Machine-learning estimates, not calculations

[ML-r2SCAN+rVV10] P63/mmc Ru(10-11) on Fm-3m Mg2Sn(111) (remark: this method failed a lab check: work of separation): interfacial work of separation = 2.41 J/m2
[ML-r2SCAN+rVV10] Pna2_1 ZnCl2(100) deposited on Pnma CuSbS2(001): interfacial work of separation = 0.67 J/m2
[ML-r2SCAN+rVV10] R-3m PdCoO2(01-12) on Pm-3n V3Sb(110): interfacial work of separation = 4.05 J/m2
[ML-r2SCAN+rVV10] Pnnm Zr2Se(100) deposited on P6_3/mmc SrIn2P2(0001) (remark: this method failed a lab check: work of separation): interfacial work of separation = 1.51 J/m2
[ML-r2SCAN+rVV10] Fm-3m ZrB12(100) deposited on Fm-3m LaMg3(100): interfacial work of separation = 3.29 J/m2
[ML-r2SCAN+rVV10] zircon-type ZrSiO4(100)/TiAl(101) interface (remark: this method failed a lab check: a work of adhesion's change between two substrates): interfacial work of separation = 1.34 J/m2
[ML-r2SCAN+rVV10] Ga(010) on PbF2(111) (fluorite structure) (remark: this method failed a lab check: a work of adhesion's change between two substrates): interfacial work of separation = 0.79 J/m2
[ML-r2SCAN+rVV10] I4/mmm TiAl3(112) deposited on Pnma Ir2Si(010): interfacial work of separation = 4.45 J/m2
[ML-r2SCAN+rVV10] P-3m1 Tm2O2S(0001) deposited on P-6m2 GaSe(0001): interfacial work of separation = 0.46 J/m2
[ML-r2SCAN+rVV10] Fd-3m Si(100) deposited on C2/c GdNbO4(010): interfacial work of separation = 1.11 J/m2
[ML-r2SCAN+rVV10] F-43m AlAs(110) deposited on Pm-3m BaZrO3(100): interfacial work of separation = 1.15 J/m2
[ML-r2SCAN+rVV10] I4mm Pb2ZrTiO6(100) [perovskite (110)] deposited on Pm-3m RbAu(110): interfacial work of separation = 0.83 J/m2
[ML-r2SCAN+rVV10] Cmcm AgCuS(110) deposited on Fm-3m PbS(110): interfacial work of separation = 0.72 J/m2
[ML-r2SCAN+rVV10] Pm-3m SrMg(100) deposited on P-3m1 BaMg2Sb2(0001) (remark: this method failed a lab check: work of separation): interfacial work of separation = 1.05 J/m2
[ML-r2SCAN+rVV10] Pnma NdBO3(100) deposited on R-3 ZnPdF6(0001): interfacial work of separation = 1.49 J/m2
[ML-r2SCAN+rVV10] In(101) on CaMoO4(112) (scheelite structure) (remark: this method failed a lab check: a work of adhesion's change between two substrates): interfacial work of separation = 0.42 J/m2